ML-r2SCAN with HSE06 band edges gives GdB<sub>6</sub> in contact with Ge(111) (remark: this method failed a lab check; 4f levels left out) a Schottky barrier height for electrons of 0.5 eV.
ML-r2SCAN with HSE06 band edges predicts that a Li-on-Ge substitution (LiGe) in GeZn<sub>7</sub>Se<sub>8</sub> (space group F-43m) (remark: further charges may be stable) has a (0/-) level relative to the valence band maximum of 0.2 eV.
ML-DFT (r2SCAN) gives Mg<sub>2</sub>HgNi<sub>2</sub>Se<sub>5</sub> (space group C2) (temperature: 300) an isotopically pure average lattice thermal conductivity at 300 K (r2SCAN, BTE) of 1.6 W/m·K.
an ML model of a dielectric-dependent hybrid + SOC predicts that the β-Al<sub>0.5</sub>In<sub>0.25</sub>Ga<sub>1.25</sub>O<sub>3</sub>/β-(Al<sub>0.25</sub>Ga<sub>0.75</sub>)<sub>2</sub>O<sub>3</sub> interface grown on β-Al<sub>1.5</sub>Ga<sub>0.5</sub>O<sub>3</sub>(010) (remark: this method failed a lab check) has a conduction band lineup (β-Al<sub>0.5</sub>Ga<sub>1.5</sub>O<sub>3</sub> measured from β-Al<sub>0.5</sub>In<sub>0.25</sub>Ga<sub>1.25</sub>O<sub>3</sub>) of 0.3 eV.